ML estimates for possibly hypothetical materials (not first-principles results)

When HfPd$_{6}$In in P4/mmm is calculated with ML-r2SCAN, the visible transmittance T$_{vis}$ at a film thickness of 10 nm is 11.9 %.
We ran ML-r2SCAN on Ag$_{4}$SnSe$_{4}$ in I-42m and found that its net magnetic moment μ is 0.000 μ_B/atom.
We ran ML-r2SCAN on V$_{5}$Al$_{2}$N$_{3}$ in R-3m and found that its interband part of Im ε(ω) at a photon energy of 0.75 eV is 40.5.
When La$_{3}$Sc$_{4}$As in I4/mcm is calculated with ML-r2SCAN, the total DOS at the Fermi energy is 0.94 per eV per atom.
We ran ML-r2SCAN on Ir$_{2}$AlGe in P4/mmm and found that its absorption cross section per unit volume of a small sphere in water from 700 to 1350 nm is 6.47 μm²/μm³.
We ran ML-r2SCAN on Sc$_{4}$CoPd in F-43m and found that its C$_{12}$ is 69 GPa.
We ran ML-r2SCAN+rVV10 on a neutral S vacancy ($\mathrm{V_{S}}$) in AgInS in C2/m (sulfur-rich environment) and found that its energy of formation with atoms fixed at their unrelaxed positions is 2.87 eV.